Estimated by a model fitted to DFT

| formula | symmetry | system | theory | remark | result |
|---|---|---|---|---|---|
| baddeleyite-type hafnium(IV) oxide | - | $\mathrm{P_{Hf}}$-$\mathrm{Sc_{Hf}}$ associate | surrogate HSE06 hybrid DFT | shallow levels aren't counted | (+1/0) thermodynamic transition level above the valence band edge 0.59 eV |
| diamond cubic elemental silicon | Fd$\bar{3}$m | $\mathrm{Ag_{Si}}$-$\mathrm{In_{Si}}$ associate | estimated HSE06 hybrid DFT | - | E$_{bind}$ (($\mathrm{Ag_{Si}}$-$\mathrm{In_{Si}}$)[−1] formed from $\mathrm{Ag_{Si}}$[0] + $\mathrm{In_{Si}}$[−1], energy cost of separating the pair) 0.87 eV |
| 4H-carborundum | P6$_{3}$mc | $\mathrm{Mo_{C}}$-$\mathrm{Sb_{Si}}$ associate | estimated HSE06 hybrid DFT | - | E$_{bind}$ (($\mathrm{Mo_{C}}$-$\mathrm{Sb_{Si}}$)[0] formed from $\mathrm{Mo_{C}}$[−1] + $\mathrm{Sb_{Si}}$[+1], energy cost of separating the pair) 0.98 eV |